Rough figures, taken from calculations and perturbed at random.

Approximate HSE06 | the Cl_Te–Vac_Te complex in cubic ZnTe (zinc telluride) (F-43m, no. 216) (remark: Cl_Te–v_Te(0) can rearrange into a lower defect; the host may rearrange around Cl_Te–v_Te(0); v_Te can rearrange into a lower defect) | binding energy of the complex (neutral pair from neutral constituents, positive if bound) | 1.05 eV
For MgBr2 on MoSTe, we find the approximate r2SCAN+rVV10 with HSE06 band edges conduction band offset Ec(MgBr2) − Ec(MoSTe) to be 1.53 eV.
Approximate HSE06 puts the binding energy of the complex (neutral pair from neutral constituents, positive if bound) for Al on Hf's site next to C on O's site in HfZrO4 (Pc, an ordered alloy) at 2.9 eV.
[approximate r2SCAN+rVV10] The unrelaxed W_sep for the gold(111)/single-layer α-In2Se3 (tetrahedral indium down) contact is about 0.48 J m-2.
As for the Sc_Hf–Sr_Hf complex in monoclinic HfZrO4 (HZO) (Pc, no. 7, alloy with ordered site occupancy) (remark: the host may rearrange around Sc_Hf–Sr_Hf(+2); the host may rearrange around Sc_Hf–Sr_Hf(+1)), the (+2/+1) defect level above the top of the valence band with approximate r2SCAN comes out at -0.2 eV.
Property: segregation energy at the most favorable site; system: F dissolved in Ag at 850 K; approximate r2SCAN value: about -1.05 eV.
Question: For interfacial Ga-site Si in the InAs/GaSb(001) heterostructure (1.33×10¹⁴/cm²), what is the energy difference ΔE (Ga site in the 2nd GaSb atomic plane minus main interfacial site) in approximate r2SCAN? Answer: 0.0 eV.
System: B on C's site next to O on C's site in 3C-SiC (F-43m); functional: approximate HSE06; binding energy of the complex (EF at the VBM, positive if bound): about -0.04 eV.
Entry for Vac_Ga-mediated Mg_Ga diffusion in cubic GaSb (gallium antimonide) (F-43m, no. 216, zinc-blende, q=-4) (remark: The guest and the vacancy have formal charges of one sign, so they may repel, and be kept together only by the definition; In r2SCAN a form with the empty site further from the guest, or the host further rearranged, lies up to 0.1 eV below the lowest compact form; The r2SCAN search in 128 sites also met a path whose top is at only about 1.6 eV): approximate HSE06 E_mig for 3D diffusion = 2.00 eV.
Method: approximate r2SCAN; property: relative energy (substituting for Si in atomic layer 3 of Si0.75Ge0.25, vs. main interface site); structure: Ga_Ge or Ga_Si at the interface between Si and the Si0.75Ge0.25(001) substrate (1.66×10¹⁴/cm²) (remark: the alloy is an ordered stand-in); value: 0.02 eV.
The approximate r2SCAN+rVV10 value of the work of separation (WoS) for a tungsten disilicide (001) (I4/mmm)/trinickel diselenide (10-11) (R32) stack is 2.3 J m-2.
We report the approximate HSE06+SOC conduction band offset Ec(InP) − Ec(In0.25Al0.6875Ga0.0625As) for the In0.25Al0.6875Ga0.0625As–indium phosphide heterointerface on InP(001) as -0.33 eV.
Based on approximate HSE06, the conduction band offset Ec(Al0.25Ga0.75N) − Ec(GaN) for the interface of Al0.25Ga0.75N on GaN(0001) is estimated at about 0.32 eV.
Approximate HSE06 puts the (-1/-3) defect level below the bottom of the conduction band for N on O's site next to a vacancy of O in HfSiO4 (I41/amd) at 0.4 eV.
When F_i migration in trigonal SiO2 (silicon dioxide) (P3221, no. 154, α-quartz, q=-1) is treated with approximate HSE06, the migration barrier Em in the [0 0 1] direction is about 0.48 eV.
The approximate HSE06 dopant energy at the interface relative to that in bulk GaN for Sc in place of Al or Ga at the interface of Al0.25Ga0.75N on GaN(0001) (2.85×10¹⁴ per cm²) is 0.0 eV.
We consider amorphous zirconia covered by crystalline Al3Re (remark: a learned potential made the glass), for which the approximate r2SCAN rigid work of separation is 2.6 J m-2.
At the approximate r2SCAN+rVV10 with HSE06 band edges level, the valence band offset Ev(SnO) − Ev(Bi2Al4O9) for a tin monoxide (001) (P4/nmm)/Bi2Al4O9(010) (Pbam) junction is 2.14 eV.
